Estimated by a model fitted to DFT

4H-SiC, Mo(C) diffusing via V(C) with charge +1 by estimated r2SCAN => activation energy for migration 5.42 eV
Al2O3, mobile interstitial C with charge +2, corundum by ML-r2SCAN => activation energy for migration 3.08 eV
m-HfO2, 1NN complex of the C_Hf substitutional defect with the W-on-Hf substitution by ML-predicted HSE06 => binding energy evaluated at mid-gap 0.95 eV